Properties predicted by machine learning for known or invented materials.

Formula & Space group & Case & Theory & Result \\
\hline
GaTiN & Cmcm & (151) surface & an ML model of the study of adsorption in HSE06 (starting from r2SCAN's structures) & HSE06-calculated sulfur adsorption energy ΔE_S -1.79 eV \\
Al$_2$GaP$_3$ & No. 44 & (011) slab & ML-RPBE & H adsorption energy (RPBE) 0.40 eV \\
AlLu$_3$O$_6$ & No. 36 & (001) slab & ML-RPBE & energy of adsorption of CO (GGA-RPBE) -0.53 eV \\
Au4Ge3P5 & Pc & (100) surface & ML-RPBE & Cl adsorption energy (RPBE) -0.71 eV \\
FeCu3 & Pm-3m & (100) surface & ML-RPBE & H adsorption energy (RPBE) -0.26 eV \\
Ca$_2$LuCd$_2$BW$_2$O$_{12}$ & No. 2 & (010) slab & an ML model of the study of adsorption in HSE06 (starting from r2SCAN's structures) & HSE06-calculated fluorine adsorption energy ΔE_F -1.20 eV \\
Zn2BeIn & Fm-3m & (111) surface & an ML model of the study of adsorption in HSE06 (starting from r2SCAN's structures) & adsorption energy E$_{ads}$ of COOH calculated with the HSE06 hybrid functional -0.80 eV \\
Bi$_6$Ni$_4$V$_2$TiZr$_2$ & No. 38 & (100) slab & ML-r2SCAN meta-GGA & adsorption energy E$_{ads}$ of N at the r2SCAN level -1.26 eV \\
Sr8RhAg2 & C2/m & (001) surface & ML-RPBE & F adsorption energy (RPBE) -2.82 eV \\
PrTiO2N & Pc & (010) surface & an ML model of the study of adsorption in HSE06+D4 (starting from r2SCAN's structures) & E$_{ads}$(O) from HSE06+D4 1.36 eV \\
Zr$_2$S$_3$ & No. 11 & (10$\bar{1}$) slab & ML-RPBE & S adsorption energy (RPBE) -0.39 eV \\
Mg17Al11Cu & I-43m & (100) surface & an ML model of the study of adsorption in HSE06 (starting from r2SCAN's structures) & HSE06-calculated sulfur adsorption energy ΔE_S -2.03 eV \\
BaLa3Sn4Au12 & R3m & (11-23) surface & ML-r2SCAN meta-GGA & adsorption energy E$_{ads}$ of O at the r2SCAN level -0.86 eV \\
(211) CuHgAuSnTe4 surface & I4/mmm, no. 139 & - & ML-RPBE & C adsorption energy (RPBE) 4.23 eV \\
Ni$_3$La$_2$Th & No. 65 & (010) slab & ML-r2SCAN meta-GGA & adsorption energy E$_{ads}$ of H at the r2SCAN level -0.70 eV \\
Hf$_6$Te$_5$ & No. 12 & (021) slab & an ML model of the study of adsorption in HSE06+D4 (starting from r2SCAN's structures) & E$_{ads}$(H) from HSE06+D4 -0.67 eV \\